ML-r2SCAN meta-GGA predicts that MnSc15C8 [P3m1, #156] has a compression modulus of 80 GPa.
ML-r2SCAN meta-GGA predicts that BiRh2HfPrTe [I-4, #82] has a shear modulus μ of 48 GPa.
ML-r²SCAN+rVV10 predicts that rhombohedral Sr3V2O8(0001) with a cubic YPt3(111) overlayer (remark: this method failed a lab check) has an ideal work of separation (W_sep) of 1.1 J m⁻².
an ML model of a dielectric-dependent hybrid + spin-orbit coupling gives the β-AlGaO3/β-(AlxGa1−x)2O3 (x = 0.375) heterojunction, (001) orientation, at the in-plane lattice constant of β-Al1.5In0.5O3 (remark: this method failed a lab check) a conduction-band offset (second layer minus the first layer) of -0.3 eV.
ML-HSE06 hybrid DFT predicts that amorphous Sr65Al18Se17 oxide (remark: a learned potential made the glass) has a predicted electronic gap counting tail states of 4.3 eV.
ML-r2SCAN meta-GGA predicts that Mn3Pt [I-43m, #217] has a compression modulus of 114 GPa.
ML-r²SCAN with HSE06 band edges predicts that U on La's site in BaLa2ZnS5 [I4/mcm] (remark: further charges may be stable) has a charge-state transition level (0/+1) referenced to the VBM of 0.7 eV.
ML-HSE06 hybrid DFT predicts that AgYSrTe3 [P-1, #2] has a high-frequency dielectric constant ε∞ of 7.6.